# Output of a DFT surrogate for known or invented materials (not calculations)

When As3GaK3LiMg (Aem2) is calculated with ML-HSE06+D3, the predicted energy band gap is 1.60 eV.

We ran ML-r2SCAN with HSE06 band edges on fluorine at the sulfur position in Pt2RbS3 (R-3m) (remark: further charges may be stable) and found that its (-/0) CTL above the VBM is 1.67 eV.

We ran ML-r2SCAN meta-GGA on a neutral missing oxygen atom in Ca10O26Te6 (P-3) (O-rich) and found that its formation energy is 1.67 eV.

We ran ML-r2SCAN+rVV10 with HSE06 band edges on Cu(111) on LiNbO3(11−20) (lithium niobate structure) and found that its E_c − E_F at the interface is 0.84 eV.

We ran ML-r2SCAN+rVV10 with HSE06 band edges on tungsten(110) on a bismite-structured bismuth oxide (−101) substrate and found that its E_c − E_F at the interface is 1.27 eV.

We ran ML-r2SCAN with HSE06 band edges on a missing selenium atom in AsRuSe (Pc) (remark: further charges may be stable) and found that its (0/+) CTL above the VBM is 0.47 eV.

We ran ML-r2SCAN, from the Fermi surface on B2NbPt (C2/m) and found that its average plasma frequency ω_p is 4.28 eV.

We ran ML-r2SCAN+rVV10 on Pm-3m LaSn3(110) on Pnma SnSe(100) (remark: this method failed a lab check) and found that its work of separation (WoS) is 0.80 J/m².

When potassium(110) on a β-YF3-structured yttrium fluoride (010) substrate is calculated with ML-r2SCAN+rVV10 with HSE06 band edges, the E_c − E_F at the interface is 1.89 eV.

When copper aluminum diselenide (101) covered by NbPd3(001) is calculated with ML-r2SCAN+rVV10 with HSE06 band edges (remark: this method failed a lab check), the E_c − E_F at the interface is 1.13 eV.

We ran ML-r2SCAN+rVV10 on Dy2K3S12Si3Y (Cm) (at 300 K) and found that its phonon thermal conductivity of the isotopically pure crystal is 0.66 W m-1 K-1.

We ran ML-r2SCAN+U on scandium oxide fluoride (R-3m) and found that its electron band mass is 3.0 m0.

When gadolinium at the mercury position in Ba3HgS4 (P-43m) (in the growth that favours it most) is calculated with ML-r2SCAN+rVV10 with HSE06 band edges (remark: further charges may be stable), the E_form (E_F at midgap) is 0.29 eV.

When β-Al1.25Ga0.75O3/β-Al1.5In0.5O3 on β-Al0.25In0.25Ga1.5O3(010) is calculated with an ML model of a dielectric-dependent hybrid + spin-orbit coupling (remark: this method failed a lab check), the hole barrier from β-Al1.25Ga0.75O3 into β-Al1.5In0.5O3 is 0.19 eV.

We ran ML-r2SCAN meta-GGA on an isolated Ru solute atom in α-wolfram and found that its enthalpy of solution from the pure element is 0.86 eV.

We ran ML-r2SCAN meta-GGA on vanadium dihydride/InGaP2(110) and found that its interfacial energy per unit area (γ_int) is 1.04 J/m².

We ran ML-r2SCAN with HSE06 band edges on PdGa/AlGaN2(10-10) (remark: this method failed a lab check) and found that its E_c − E_F at the interface is 2.09 eV.

We ran ML-r2SCAN meta-GGA on C14H14O6 (P-1) and found that its mean linear CTE at 300 K is 19.9 10⁻⁶/K.

When carbon at the oxygen position in zircon-type yttrium vanadate is calculated with ML-r2SCAN with HSE06 band edges (remark: further charges may be stable), the (-/0) CTL above the VBM is 3.34 eV.

We ran ML-r2SCAN on a learned potential's paths on O migration by the interstitial mechanism in AcTaO4 (P2/c) (charge: 2, path: the easiest) and found that its barrier height for migration is 0.85 eV.

When O5Ta3Y9Zn3 (P-3m1) is calculated with ML-r2SCAN meta-GGA, the enthalpy of formation is -1.57 eV atom⁻¹.

When a (010) slab of HfMg5Mn2 (P-1) is calculated with ML-r2SCAN meta-GGA, the surface formation energy is 0.98 J/m².

We ran ML-r2SCAN meta-GGA on non-crystalline Si0.68Al0.32O1.6N0.16 (remark: a learned potential made the glass) and found that its formation energy per atom is -2.76 eV atom⁻¹.

When CaAs4Te4 (P-3m1) is calculated with ML-r2SCAN+rVV10, the B_0 is 36.8 GPa.

We ran ML-r2SCAN meta-GGA on Ga8Mn6Sr6Ta3 (I4/mmm) and found that its B_0 is 45.4 GPa.

We ran ML-HSE06 hybrid DFT on Nd2O6RhSc (P2_1/c) (remark: without LO-TO splitting) and found that its ω_max(Γ) is 682 cm^-1.

When CaInMo2O8 (I-4) is calculated with ML-r2SCAN+U, the predicted energy band gap is 0.99 eV.

When Ba2InO6W (I4/mmm) is calculated with ML-r2SCAN+U, the B_0 is 155 GPa.

When (B,Bi)O_x-inserted amorphous SiO2/HfO2 (inserted cations: 50% B, 50% Bi) is calculated with ML-r2SCAN meta-GGA (remark: a learned potential made the glass; this method failed a lab check; the HfO2 is largely crystalline), the gate threshold voltage shift is -0.603 V.

We ran ML-r2SCAN+D4 on a (001) slab of Au2GeMgS4 (P-42c) and found that its ionisation energy is 6.04 eV.

We ran ML-r2SCAN meta-GGA on a (114) slab of AlNTi (P4_2/mmc) and found that its surface formation energy is 1.55 J/m².

We ran ML-r2SCAN meta-GGA on Ga2O5Zn2 (Ima2) (remark: without LO-TO splitting) and found that its ω_max(Γ) is 720 cm^-1.